Estimated by a model fitted to DFT

formula; space group; case; functional; result
HfZrO4; Pc; complex of Be at a Hf site and S replacing an O atom, an ordered alloy; ML-HSE06; binding energy of the pair in charge state +2 4.39 eV
tetragonal SrTiO3; -; Zr_Ti-Cl_i complex; surrogate HSE06; binding energy for E_F pinned at the host's own trapped hole's level 0 eV
Ge-I; -; Se atom occupying a Ge site paired with a Zn atom occupying a Ge site; estimated HSE06; charge-conserving binding energy for Se_Ge(+2) + Zn_Ge(-2) → Se_Ge–Zn_Ge(0) 1.61 eV
β-Ga2O3; -; nearest-neighbor pair of interstitial Na and Mo at a Ga site; ML-estimated HSE06; pair binding energy for a Fermi level at mid-gap -0.33 eV
wurtzite GaN; P63mc; single Be atom replacing Ga as a nearest neighbour of Na occupying one Ga site; surrogate HSE06; binding energy (positive if they attract) (Fermi level at mid-gap) -0.38 eV
zinc-blende SiC; -; complex of substitutional sulfur on the carbon sublattice and antimony at a silicon site; estimated HSE06; binding energy (positive if they attract) (S_C(+2) + Sb_Si(+1) → S_C–Sb_Si(+3)) -1.55 eV
rock-salt MgO; -; Al_Mg-Mn_i pair; surrogate HSE06; binding energy with the Fermi level at the valence band's top -1.27 eV
zinc-blende SiGe; F-43m; Al_Ge substitutional defect and one I atom in place of a host Ge atom on neighbouring sites, an ordered alloy; ML-estimated HSE06; pair binding energy at total charge 0 0.49 eV
molybdenite (MoS2); P63/mmc; substitutional potassium on the molybdenum sublattice next to a hydrogen atom at an interstitial site; surrogate HSE06; pair binding energy for a Fermi level at mid-gap 1.63 eV
monoclinic HfO2; -; Al substituting for Hf as a nearest neighbour of a single N interstitial; ML-HSE06; association energy for Al_Hf(-1) + N_i(+2) → Al_Hf–N_i(+1) 1.98 eV
2H-WSe2; P63/mmc; As in place of one Se atom paired with Ta substituting for W; surrogate HSE06; complex binding energy for total charge 0 0.22 eV
rutile (TiO2); -; first-neighbour pair formed by the F-on-O substitution and Sr occupying one Ti site; ML-estimated HSE06; binding energy associated with F_O(+1) + Sr_Ti(0) → F_O–Sr_Ti(+1) 0.4 eV
α-quartz SiO2; -; substitutional Br on the O site directly beside an extra Si atom between lattice sites; ML-predicted HSE06; neutral complex dissociation energy 2.18 eV
zinc-blende GaAs; -; 1NN complex of Li at a site normally held by Ga with the Cr_i defect; ML-HSE06; binding energy (positive if they attract) (Li_Ga(-1) + Cr_i(+1) → Li_Ga–Cr_i(0)) 1.57 eV
zinc-blende InP; -; Cl on P's site next to Y on In's site; estimated HSE06; reaction energy gain for Cl_P(0) + Y_In(0) → Cl_P–Y_In(0) 0.35 eV
silicon; -; single Al atom replacing Si with Pd substituting for Si as its nearest neighbour; ML-HSE06; binding energy (attraction positive) for Al_Si(-1) + Pd_Si(+1) → Al_Si–Pd_Si(0) 0.91 eV
ZrSiO4; I41/amd; C at a Si site next to substitutional In on the Zr sublattice; ML-predicted HSE06; binding energy for E_F pinned at mid-gap 0.21 eV
rhombohedral LaAlO3; -; nearest-neighbour configuration of the Cd-on-La substitution and Ca at a site normally held by La; surrogate HSE06; binding energy (positive if they attract) (Ca_La(+1) + Cd_La(+1) → Ca_La–Cd_La(+2)) 0.44 eV
C; Fd-3m; interstitial H next to interstitial Ni; surrogate HSE06; neutral binding energy 1.41 eV
monoclinic ZrO2; -; P at a Zr site beside P substituting for O; ML-estimated HSE06; binding energy of the complex formed via P_O(+3) + P_Zr(+1) → P_O–P_Zr(+4) 2.22 eV
B4 ZnO; -; C replacing an O atom paired with Mn substituting for Zn; ML-predicted HSE06; binding energy of the pair in charge state 0 0.68 eV
bixbyite In2O3; Ia-3; complex of beryllium substituting for indium and a fluorine atom at an interstitial site; ML-estimated HSE06; binding energy (positive if they attract) (Be_In(-1) + F_i(-1) → Be_In–F_i(-2)) -0.22 eV
CuAu-I ordered InGaAs2; P-4m2; interstitial C next to interstitial H, an ordered alloy; surrogate HSE06; binding energy (positive if they attract) (C_i(0) + H_i(+1) → C_i–H_i(+1)) 1.04 eV
beta-Si3N4; -; substitutional Sb on the Si site and Na at an interstitial site side by side; ML-estimated HSE06; binding energy (positive if they attract) (Fermi level at the valence band's top) -0.54 eV
bulk 2H-WS2; -; Ta occupying one W site adjacent to B on the W sublattice; ML-HSE06; binding energy of the neutral pair 0.39 eV
α-Al2O3; -; As occupying one Al site and Ga at a site normally held by Al on neighbouring sites; ML-estimated HSE06; binding energy with pair and constituents neutral -0.01 eV
sinoite (Si2N2O); -; single Co interstitial as a nearest neighbour of a single F atom replacing N; ML-predicted HSE06; stabilization energy of the pair in F_N(-2) + Co_i(0) → F_N–Co_i(-2) 1.72 eV
InGaZnO4; P2/m; Sn_In substitutional defect directly beside a single P atom replacing O, an ordered alloy; ML-HSE06; binding energy (positive if they attract) (P_O(+1) + Sn_In(+1) → P_O–Sn_In(+2)) -0.27 eV
bixbyite Sc2O3; -; nearest-neighbour configuration of Nb occupying one Sc site and a single N atom replacing O; estimated HSE06; pair binding energy at total charge +1 1.47 eV
wurtzite AlN; -; As_N-Ba_Al pair; estimated HSE06; binding energy associated with As_N(0) + Ba_Al(-1) → As_N–Ba_Al(-1) 0.01 eV
bixbyite Y2O3; -; nearest-neighbour configuration of S at a site normally held by O and substitutional Zr on the Y site; ML-predicted HSE06; binding energy (attraction positive) for S_O(0) + Zr_Y(+1) → S_O–Zr_Y(+1) 0.34 eV
h-BN; P63/mmc; substitutional beryllium on the boron sublattice next to a fluorine interstitial; ML-estimated HSE06; neutral-state association energy 3.16 eV